Predictions of a model fitted to DFT for materials that may not exist

formula & space group & system & theory & remark & result \\
\hline
4H-SiC/amorphous Sc0.5Ga0.5O0.33N0.78 interface & - & - & ML-r2SCAN with hybrid band edges & a learned potential made the glass; this method failed a lab check & electron barrier -0.39 eV \\
AlGa2Co12Ge3Os6 & P4/mmm & - & ML-r2SCAN, quasi-harmonic to first order & - & mean linear thermal expansion at 300 K by r2SCAN 8.8 10⁻⁶/K \\
ML HfSe2 contacted by Al(110) & - & - & ML-r2SCAN+rVV10 with HSE06 band edges & this method failed a lab check & electron barrier 0.20 eV \\
AlSb/AlAs0.3125Sb0.6875 on AlSb(110) & - & - & ML-HSE06+SOC & this method failed a lab check & hole barrier from the first layer into the second 0.05 eV \\
non-crystalline Ga0.21Sn0.16Se0.63 & - & - & ML-r2SCAN+rVV10 & a learned potential made the glass & Young's modulus 27.7 GPa \\
AgC4O2Br2 & P21/c & - & ML-r2SCAN+rVV10 & - & energy of formation -0.23 eV per atom \\
Sn (elemental tin) & I41/amd & single arsenic impurity atom & ML-r2SCAN & - & heat of solution from its element 0.23 eV \\
NiIrF6 & R-3 & - & ML-r2SCAN+U & without LO-TO splitting & top optical phonon 620 cm⁻¹ \\
anti-bixbyite trimagnesium dinitride & - & Ge incorporated on the N sublattice (Ge_N) & ML-HSE06 & further charges may be stable & transition level above valence band (+1/0) 1.55 eV \\
non-crystalline Ta0.79Al0.13La0.08O2.29 & - & - & ML-r2SCAN & a learned potential made the glass & formation energy -2.98 eV/atom \\
Er3RhSi3 & Pnma & one rhodium and one silicon atom with their lattice sites swapped, charge: 0 & ML-r2SCAN & - & energy to exchange two nearby atoms 1.55 eV \\
CaGa2As2O7 & R32 & - & ML-r2SCAN & - & static permittivity 8.2 \\
MgSn2O3 & Pnma & - & ML-r2SCAN & - & bulk modulus 51.1 GPa \\
TlCrCoSe4 & Fd-3m & neutral Cr vacancy (V_Cr), Cr-rich regime & ML-r2SCAN & - & defect formation energy 3.17 eV \\
BaCa3Mn4O12 & P-6m2 & - & ML-HSE06, on the structure from r2SCAN+U & - & electronic permittivity 5.74 \\
YMgAl2In3S10 & Pmc21 & - & ML-r2SCAN+rVV10 & - & hole mass 2.49 m_e \\